Surrogate-model predictions

crystal  symmetry  case  method  result
InP (indium monophosphide)  -  (Be(i)–Si(In)) defect complex  ML-HSE06 hybrid DFT  binding energy (positive if they attract) (Si_In(+1) + Be_i(+2) → Si_In–Be_i(+3)) -0.59 eV
HfO2  Pca21  Nb on Hf's site next to interstitial K  ML-predicted HSE06 hybrid DFT  binding energy (positive if they attract) (Nb_Hf(-2) + K_i(-1) → Nb_Hf–K_i(-3)) 1.16 eV
GaP (gallium monophosphide)  -  (Na(Ga)–Mn(Ga)) defect complex  ML-estimated HSE06 hybrid DFT  binding energy (positive if they attract) (Mn_Ga(0) + Na_Ga(-1) → Mn_Ga–Na_Ga(-1)) 0.39 eV
quartz (silicon(IV) oxide)  P3_221  (Re(Si)–N(O)) defect complex  estimated HSE06 hybrid DFT  binding energy (positive if they attract) (N_O(-1) + Re_Si(-1) → N_O–Re_Si(-2)) -0.53 eV
Ge (germanium)  -  (C(i)–V(Ge)) defect complex  surrogate HSE06 hybrid DFT  binding energy (positive if they attract) (between neutral defects) 2.72 eV
Si2N2O  Cmc21  F on O's site next to O on N's site  surrogate HSE06 hybrid DFT  binding energy (positive if they attract) (Fermi level at the conduction band's bottom) -0.54 eV
ZnO (zinc monoxide)  -  (Ti(Zn)–Mg(Zn)) defect complex  ML-HSE06 hybrid DFT  binding energy (positive if they attract) (Fermi level at mid-gap) 0.03 eV
ordered Hf0.5Zr0.5O2  Pc  (W(Hf)–Sr(Hf)) defect complex, an ordered alloy  ML-predicted HSE06 hybrid DFT  binding energy (positive if they attract) (Sr_Hf(0) + W_Hf(+2) → Sr_Hf–W_Hf(+2)) 0.37 eV
monoclinic ZrO2  P21/c  S on O's site next to Sc on Zr's site  estimated HSE06 hybrid DFT  binding energy (positive if they attract) (Fermi level at mid-gap) 0.28 eV
c-diindium trioxide  -  (Ge(In)–Ge(In)) defect complex  ML-estimated HSE06 hybrid DFT  binding energy (positive if they attract) (Ge_In(+1) + Ge_In(+1) → Ge_In–Ge_In(+2)) -0.3 eV
4H-carborundum  -  (Cu(i)–B(Si)) defect complex  ML-HSE06 hybrid DFT  binding energy (positive if they attract) (Fermi level at the valence band's top) 1.18 eV
alpha-SnO  P4/nmm  Fe on Sn's site next to Na on Sn's site  ML-HSE06 hybrid DFT  binding energy (positive if they attract) (between neutral defects) 0.74 eV